# Machine-learning estimates

Q: What does ML-r²SCAN+rVV10 give for amorphous Si54Al46 oxynitride with 6% N (remark: a learned potential made the glass)?
A: The Young modulus is 102 GPa.

Task: estimate the ML-r²SCAN+rVV10 result for amorphous Zn0.85W0.11Ga0.04Ox (remark: a learned potential made the glass).
Answer: Young modulus 82 GPa

Q: What does ML-r²SCAN+rVV10 give for amorphous Si0.51Al0.33La0.16Ox (remark: a learned potential made the glass)?
A: The Young modulus is 81 GPa.

Task: estimate the ML-r²SCAN+rVV10 result for amorphous In73Hf16Ga8Ge3 oxide (remark: a learned potential made the glass).
Answer: Young modulus 113 GPa

Task: estimate the ML-r²SCAN+rVV10 result for amorphous As0.59S0.28P0.13 (remark: a learned potential made the glass).
Answer: Young modulus 23 GPa

Q: What does ML-r²SCAN+rVV10 give for amorphous aluminum lanthanum zirconium oxynitride (Al0.74La0.18Zr0.08O0.802N0.492) (remark: a learned potential made the glass)?
A: The Young modulus is 142 GPa.

Task: estimate the ML-r²SCAN+rVV10 result for amorphous Te0.54Si0.3Se0.16 (remark: a learned potential made the glass).
Answer: Young modulus 15 GPa

Q: What does ML-r²SCAN+rVV10 give for amorphous Ti0.9Y0.1Ox (remark: a learned potential made the glass)?
A: The Young modulus is 125 GPa.

Q: What does ML-r²SCAN+rVV10 give for amorphous Se0.36Ge0.28Te0.24Sb0.12 (remark: a learned potential made the glass)?
A: The Young modulus is 21 GPa.

Q: What does ML-r²SCAN+rVV10 give for amorphous silicon-boron-carbon-nitrogen (3 at.% Si, 41 at.% B, 42 at.% C and 14 at.% N, density 2.937 g/cm³) (remark: a learned potential made the glass)?
A: The Young modulus is 472 GPa.

Task: estimate the ML-r²SCAN+rVV10 result for amorphous In48Sn47Ga5 oxide (remark: a learned potential made the glass).
Answer: Young modulus 118 GPa

Task: estimate the ML-r²SCAN+rVV10 result for amorphous Hf0.64Ca0.36Ox (remark: a learned potential made the glass).
Answer: Young modulus 114 GPa

Task: estimate the ML-r2SCAN result for amorphous Co70Fe19Nb11 (remark: a learned potential made the glass; the modulus is about 15% above a fully relaxed glass's).
Answer: Young modulus 159 GPa

Task: estimate the ML-r²SCAN+rVV10 result for amorphous Si0.67Ca0.23Zr0.1Ox (remark: a learned potential made the glass).
Answer: Young modulus 70 GPa

Q: What does ML-r²SCAN+rVV10 give for amorphous Al0.75Ba0.14Ti0.11Ox (remark: a learned potential made the glass)?
A: The Young modulus is 109 GPa.

Task: estimate the ML-r²SCAN+rVV10 result for amorphous Cr36Hf33Al31 oxide (remark: a learned potential made the glass).
Answer: Young modulus 103 GPa

Q: What does ML-r²SCAN+rVV10 give for amorphous In0.72Sn0.16Ga0.07Si0.05Ox (remark: a learned potential made the glass)?
A: The Young modulus is 109 GPa.

Q: What does ML-r²SCAN+rVV10 give for amorphous Y0.85Ta0.15Ox (remark: a learned potential made the glass)?
A: The Young modulus is 113 GPa.

Task: estimate the ML-r²SCAN+rVV10 result for amorphous silicon boron aluminum oxynitride (Si0.6B0.34Al0.06O0.491N0.873) (remark: a learned potential made the glass).
Answer: Young modulus 160 GPa

Q: What does ML-r²SCAN+rVV10 give for amorphous La0.75Nb0.2Ti0.05Ox (remark: a learned potential made the glass)?
A: The Young modulus is 81 GPa.

Q: What does ML-r²SCAN+rVV10 give for amorphous As38Sb10Ge9Te43 (remark: a learned potential made the glass)?
A: The Young modulus is 22 GPa.

Task: estimate the ML-r²SCAN+rVV10 result for amorphous Si19Ge5Te49Se27 (remark: a learned potential made the glass).
Answer: Young modulus 15 GPa

Q: What does ML-r²SCAN+rVV10 give for amorphous indium-antimony (60 at.% In and 40 at.% Sb) (remark: a learned potential made the glass)?
A: The Young modulus is 39 GPa.

Q: What does ML-r2SCAN give for amorphous Ni0.66N0.28Ti0.06 (remark: a learned potential made the glass; the modulus is about 15% above a fully relaxed glass's)?
A: The Young modulus is 125 GPa.

Q: What does ML-r²SCAN+rVV10 give for amorphous hafnium magnesium aluminum oxynitride (Hf0.72Mg0.21Al0.07O0.736N0.679) (remark: a learned potential made the glass)?
A: The Young modulus is 158 GPa.

Task: estimate the ML-r²SCAN+rVV10 result for amorphous Ge27Te31Se32S10 (remark: a learned potential made the glass).
Answer: Young modulus 17 GPa

Task: estimate the ML-r²SCAN+rVV10 result for amorphous In38Zn38Ni24 oxide (remark: a learned potential made the glass).
Answer: Young modulus 100 GPa

Q: What does ML-r²SCAN+rVV10 give for amorphous Se0.59Te0.41 (remark: a learned potential made the glass)?
A: The Young modulus is 16 GPa.

Q: What does ML-r2SCAN give for amorphous Co0.53B0.37Fe0.1 (remark: a learned potential made the glass; the modulus is about 15% above a fully relaxed glass's)?
A: The Young modulus is 218 GPa.

Task: estimate the ML-r²SCAN+rVV10 result for amorphous Al60Si17P17Li6 oxide (remark: a learned potential made the glass).
Answer: Young modulus 99 GPa

Q: What does ML-r²SCAN+rVV10 give for amorphous silicon aluminum calcium oxynitride (Si0.44Al0.41Ca0.15O1.156N0.326) (remark: a learned potential made the glass)?
A: The Young modulus is 119 GPa.

Task: estimate the ML-r²SCAN+rVV10 result for amorphous As0.56Te0.37Zr0.07 (remark: a learned potential made the glass).
Answer: Young modulus 24 GPa